Estimates, from a fitted model

For each compound: ML-estimated ε_0; ML-estimated bulk modulus [GPa]; ML-estimated total thermal conductivity [W/(m K)]; ML-estimated Debye temperature Θ_D [K]; ML-estimated polycrystalline Young's modulus [GPa]
O6 Se1 Sr2 Zn1 [C2/m] = 14.7 140 2.27 410 132
In1 N7 O11 Sn4 = 9.5 50 2.85 290 63
Ca2 Co1 Ge2 O7 [P-421m] = 12.4 90 2.25 360 68
O6 Sb1 Ti1 Yb1 = 22.0 170 4.91 500 215
Br0.8F0.2 = 4.82 8 0.75 130 12.9
MgZrSb2O8 = 14.6 180 11.9 570 246
Na1.42Ag0.58MoO4 = 8.3 53 1.44 300 52
Ba4GdB3O10 = 11.8 80 1.52 340 87